Estimates for ideal, clean interfaces

MnAs(10-10) with a ScPd3(111) overlayer by ML-r²SCAN+rVV10 => work of separation 2.23 J/m²
LaCd(111) with a Mo5Si3(101) overlayer by ML-r²SCAN+rVV10 => work of separation 2.93 J/m²
Ta2C(01-11) with a SrPd5(0001) overlayer by ML-r²SCAN+rVV10 => work of separation 4.2 J/m²
NaLuS2(10-14) with a CuSe2(101) overlayer by ML-r²SCAN+rVV10 (remark: this method failed a lab check: work of separation) => work of separation 0.42 J/m²
TmMg(100) with a TiSi2(010) [Cmcm] overlayer by ML-r²SCAN+rVV10 => work of separation 3.26 J/m²
Fe(110) on OsO2(110) (rutile structure) by ML-r²SCAN+rVV10 (remark: this method has passed no lab check, and failed one on pairs that react) => work of separation 3.42 J/m²
Bi2SiO5(110) with a Cr3C(011) overlayer by ML-r²SCAN+rVV10 (remark: this method failed a lab check: work of separation) => work of separation 2.69 J/m²
CrN(100) with a RuP2(101) overlayer by ML-r²SCAN+rVV10 => work of separation 1.83 J/m²
PtSi(100) with a CoSi(111) overlayer by ML-r²SCAN+rVV10 => work of separation 3.84 J/m²
BaMoO4(112) with a Ca2Si(001) overlayer by ML-r²SCAN+rVV10 => work of separation 1.1 J/m²
KCl(100) with a Sr3P2O8(01-12) overlayer by ML-r²SCAN+rVV10 => work of separation 0.42 J/m²
Pm-3m NbIr3(110) on Cmcm NiB(111) by ML-r²SCAN+rVV10 => work of separation 4.49 J/m²